Crystal, Case, Theory, Remark, (+/0) CTL above the VBM [eV]
beta-LiAsSe2, Cr(Li), ML-r2SCAN with HSE06 band edges, further charges may be stable, 1.14